Machine-learning estimates, not calculations

{"compound": "Ag", "system": "diffusion of Ag-site F via Ag vacancies", "method": "estimated r2SCAN meta-GGA", "migration barrier [eV]": 0.47}
{"compound": "HfO2", "space_group": "P21/c", "system": "Cu migration by the vacancy mechanism, monoclinic, on Hf's site, paired with a vacancy of Hf, charge -6", "method": "ML-estimated HSE06 hybrid DFT", "migration barrier [eV]": 2.36}